Formula, Method, Remark, Valence offset (film less substrate) [eV]
P4/nmm SnO(001) on F-43m YNiBi(100), ML-r2SCAN+rVV10 with HSE06 band edges, -, -0.32
LiO(10-10) [P63/mmc] with an InGaZnO4(11-20) [R3m] overlayer, ML-r2SCAN+rVV10 with HSE06 band edges, -, -0.72
GdAlO3(001) [Pnma] with a LiBr(100) [Fm-3m] overlayer, ML-r2SCAN+rVV10 with HSE06 band edges, 4f levels left out, 0.41
SrTiO3(100) [Pm-3m] with a MgF2(101) [P42/mnm] overlayer, ML-r2SCAN+rVV10 with HSE06 band edges, -, -2.95
ZrO2(111) [P21/c] with a LaSeF(10-10) [P63/mmc] overlayer, ML-r2SCAN+rVV10 with HSE06 band edges, -, 2.18
"Ta2O5(110) [C2/c] with a MoSe2(0001) [P63/mmc] overlayer, fit 2", ML-r2SCAN+rVV10 with HSE06 band edges, -, 1.57
MgO(100) [Fm-3m] with an YNiSb(110) [F-43m] overlayer, ML-r2SCAN+rVV10 with HSE06 band edges, -, 3.91
SiO2(01-11) [P3221] with a Nd2O2Se(0001) [P-3m1] overlayer, ML-r2SCAN+rVV10 with HSE06 band edges, 4f levels left out, 3.24
PbS(100) [Fm-3m] with a Ta3N5(110) [Cmcm] overlayer, ML-r2SCAN+rVV10 with HSE06 band edges, -, -1.27
I41/a SrWO4(001) on Fm-3m ZrO2(110), ML-r2SCAN+rVV10 with HSE06 band edges, -, -1.35
Ba2CaWO6(112) [I4/m] with a KNdTe2(10-14) [R-3m] overlayer, ML-r2SCAN+rVV10 with HSE06 band edges, 4f levels left out, 2.91
SrHfO3(101) [Pnma] with a BaO(100) [Fm-3m] overlayer, ML-r2SCAN+rVV10 with HSE06 band edges, -, 0.75
CuInTe2(001) [I-42d] with a LaAlO3(110) [Pm-3m] overlayer, ML-r2SCAN+rVV10 with HSE06 band edges, -, -2.61
"LaN(100) [Fm-3m] with a Be2C(111) [Fm-3m] overlayer, fit 2", ML-r2SCAN+rVV10 with HSE06 band edges, -, 0.75
"NaErS2(0001) [R-3m] with a CdF2(111) [Fm-3m] overlayer, fit 2", ML-r2SCAN+rVV10 with HSE06 band edges, 4f levels left out, -4.54
PbZrO3(011) [Pbam] with a LiBr(100) [Fm-3m] overlayer, ML-r2SCAN+rVV10 with HSE06 band edges, -, -0.13
SnSe(010) [Cmcm] with a MgGeO3(110) [C2/c] overlayer, ML-r2SCAN+rVV10 with HSE06 band edges, -, -3.80
"Ca3SiO(110) [Pnma] with a SrCl2(111) [Fm-3m] overlayer, fit 3", ML-r2SCAN+rVV10 with HSE06 band edges, -, -5.72
I-42d ZnSiAs2(100) on P-4m2 Si3Ge(112) [diamond structure (110)], ML-r2SCAN+rVV10 with HSE06 band edges, -, -0.25
Ge(111) [Fd-3m] with a LiRhO2(10-14) [R-3m] overlayer, ML-r2SCAN+rVV10 with HSE06 band edges, -, -1.47
BeSe(110) [F-43m] with a MoS2(0001) [R3m] overlayer, ML-r2SCAN+rVV10 with HSE06 band edges, -, 0.71
"P-4m2 AlInAs2(100) [zincblende (110)] on Fd-3m Ge(110), fit 2", ML-r2SCAN+rVV10 with HSE06 band edges, -, -0.89
La2O2S(01-11) [P-3m1] with an Al2O3(01-12) [R-3c] overlayer, ML-r2SCAN+rVV10 with HSE06 band edges, -, -1.51
BaF2(111) [Fm-3m] with an Y3Al5O12(110) [Ia-3d] overlayer, ML-r2SCAN+rVV10 with HSE06 band edges, -, 2.51